ML-r2SCAN+rVV10 shifted to the HSE06 gap predicts that Cs₃Fr₃Br₅Cl (P-1) has an ideal solar conversion efficiency of a 0.5 micron thick PV cell without phonon-assisted absorption of 0.0 %. ML-r2SCAN+rVV10 shifted to the HSE06 gap predicts that Sc₂S₃ (R-3m) has an ideal solar conversion efficiency of a 0.5 micron thick PV cell without phonon-assisted absorption of 2.1 %. ML-r2SCAN shifted to the HSE06 gap predicts that Ag₂GaKF₆ (R3) has an ideal solar conversion efficiency of a 0.5 micron thick PV cell without phonon-assisted absorption of 0.1 %. ML-r2SCAN+rVV10 shifted to the HSE06 gap gives AlTlP₂O₆ (P-1) an ideal solar conversion efficiency of a 0.5 micron thick PV cell without phonon-assisted absorption of 0.0 %. ML-r2SCAN+rVV10 shifted to the HSE06 gap gives WV₂O₈ (Cmm2) an ideal solar conversion efficiency of a 0.5 micron thick PV cell without phonon-assisted absorption of 3.2 %. ML-r2SCAN+rVV10 shifted to the HSE06 gap gives SnCu₂Br₆ (R-3) an ideal solar conversion efficiency of a 0.5 micron thick PV cell without phonon-assisted absorption of 28.8 %. ML-r2SCAN+rVV10 shifted to the HSE06 gap predicts that S16H28P2O5 (P1) has an ideal solar conversion efficiency of a 0.5 micron thick PV cell without phonon-assisted absorption of 0.0 %. ML-r2SCAN shifted to the HSE06 gap gives Hg₃Te₂F₂ (I2₁3) an ideal solar conversion efficiency of a 0.5 micron thick PV cell without phonon-assisted absorption of 10.7 %. ML-r2SCAN shifted to the HSE06 gap gives LiSF₅ (Cc) an ideal solar conversion efficiency of a 0.5 micron thick PV cell without phonon-assisted absorption of 0.0 %. ML-r2SCAN shifted to the HSE06 gap gives Ag₅BrClF₃ (C2) an ideal solar conversion efficiency of a 0.5 micron thick PV cell without phonon-assisted absorption of 12.5 %. ML-r2SCAN shifted to the HSE06 gap gives Ba₅SiO₄Cl₆ (C2/c) an ideal solar conversion efficiency of a 0.5 micron thick PV cell without phonon-assisted absorption of 0.0 %. ML-r2SCAN shifted to the HSE06 gap gives TbKP₄O₁₂ (P2₁) an ideal solar conversion efficiency of a 0.5 micron thick PV cell without phonon-assisted absorption of 0.0 %. ML-r2SCAN shifted to the HSE06 gap gives Ca₆Ge₃O₁₃H₂ (Cmc2₁) an ideal solar conversion efficiency of a 0.5 micron thick PV cell without phonon-assisted absorption of 0.0 %. ML-r2SCAN+U shifted to the HSE06 gap predicts that GaNiBO₄ (Cmcm) has an ideal solar conversion efficiency of a 0.5 micron thick PV cell without phonon-assisted absorption of 0.0 %. ML-r2SCAN shifted to the HSE06 gap predicts that TiAlLaBaO₆ (R3m) has an ideal solar conversion efficiency of a 0.5 micron thick PV cell without phonon-assisted absorption of 0.0 %. ML-r2SCAN+rVV10 shifted to the HSE06 gap gives C10H6N4O4S2 (P21/c) an ideal solar conversion efficiency of a 0.5 micron thick PV cell without phonon-assisted absorption of 17.3 %. ML-r2SCAN shifted to the HSE06 gap predicts that K₉Co₆BRh₄O₂₁ (P-1) has an ideal solar conversion efficiency of a 0.5 micron thick PV cell without phonon-assisted absorption of 20.0 %. ML-r2SCAN shifted to the HSE06 gap predicts that BiNbO4 (R3) has an ideal solar conversion efficiency of a 0.5 micron thick PV cell without phonon-assisted absorption of 0.0 %. ML-r2SCAN shifted to the HSE06 gap predicts that CuMn₃P₆O₂₄ (R3) has an ideal solar conversion efficiency of a 0.5 micron thick PV cell without phonon-assisted absorption of 27.8 %. ML-r2SCAN+rVV10 shifted to the HSE06 gap gives C₁₁H₁₀N₂O₄ (P-1) an ideal solar conversion efficiency of a 0.5 micron thick PV cell without phonon-assisted absorption of 1.3 %. ML-r2SCAN+rVV10 shifted to the HSE06 gap predicts that BaSrLa2Bi2S8 (C2) has an ideal solar conversion efficiency of a 0.5 micron thick PV cell without phonon-assisted absorption of 10.3 %. ML-r2SCAN+U shifted to the HSE06 gap gives MnAlTl₂F₆ (Cc) an ideal solar conversion efficiency of a 0.5 micron thick PV cell without phonon-assisted absorption of 0.1 %. ML-r2SCAN shifted to the HSE06 gap gives TlRaGaF6 (P21/c) an ideal solar conversion efficiency of a 0.5 micron thick PV cell without phonon-assisted absorption of 0.0 %. ML-r2SCAN shifted to the HSE06 gap predicts that Pu₂Sr₃BaAs₃P₃ (P2₁/c) has an ideal solar conversion efficiency of a 0.5 micron thick PV cell without phonon-assisted absorption of 25.4 %.